Compound & Space group & System & Functional & Remark & Result \\
\hline
Pnma LaGaO3(001) on C2/c Ta2O5(100) & - & - & ML-r2SCAN+rVV10 with HSE06 band edges & - & valence offset (film less substrate) -0.24 eV \\
rhombohedral Sb(01-15) on a zinc-blende ZnTe(100) substrate & - & - & ML-r2SCAN+rVV10 with HSE06 band edges & this method failed a lab check & electron barrier 1.64 eV \\
Al3Sr5 & #140 & Al_Sr–Sr_Al double antisite, charge: 0 & ML-DFT (r2SCAN) & - & energy to exchange two nearby atoms 1.71 eV \\
CuO2Y & #194 & - & ML-r2SCAN, quasi-harmonic to first order & - & mean linear thermal expansion at 300 K by r2SCAN 2.9 10⁻⁶/K \\
Cu3Ni2TaO6 & C2/m & - & ML-r2SCAN+U & - & shear modulus 47.5 GPa \\
Bi2Te3 monolayer supported on Ir(100) & - & - & ML-r2SCAN+rVV10 & - & unrelaxed work of separation 2.86 J/m² \\
BCoV & #189 & - & ML-DFT (r2SCAN) & - & bulk modulus 284 GPa \\
amorphous B0.57Al0.35Si0.08O0.691N0.566 & - & - & ML-r2SCAN+rVV10 & a learned potential made the glass & Young's modulus 118 GPa \\
amorphous B90H10 (ρ = 3.254 g/cm³) & - & - & ML-r2SCAN+rVV10 & a learned potential made the glass & Young's modulus 643 GPa \\
Pu2C3-type Y2C3(110)/hexagonal MnTe(0001) interface & - & - & ML-r2SCAN+rVV10 & this method failed a lab check & work of separation 1.55 J/m² \\
BiNbSe & #139 & - & ML-r2SCAN+rVV10 & - & bulk modulus 82 GPa \\
GeC11F24 & P1 & interstitial Ge & ML-hybrid DFT (HSE06) & further charges may be stable & transition level above valence band (+1/0) 2.91 eV \\
ordered Mg0.25Cd0.75O & #215 & Sc_{Cd} defect, at the chemical potential limit most favorable to the defect & ML-r2SCAN with HSE06 band edges & further charges may be stable & formation energy with Fermi level in mid gap -1.25 eV \\
Cs3Y(PO4)2 & P21 & Mg on Y's site & ML-r2SCAN with HSE06 band edges & further charges may be stable & transition level above valence band (+1/0) 0.92 eV \\
Ag6CdFe2La2Te10 & #148 & - & ML-DFT (r2SCAN) & - & bulk modulus 44.9 GPa \\
Ni(111) on PbWO4(001) (scheelite structure) & - & - & ML-r2SCAN+rVV10 & this method failed a lab check & work of separation 0.93 J/m² \\